* monoclinic Li3SO4H (P2_1/m): ML-r2SCAN+rVV10 enthalpy of formation -1.90 eV atom⁻¹
* orthorhombic CuNi2Ba6 (Immm): ML-DFT (r2SCAN) enthalpy of formation 0.07 eV atom⁻¹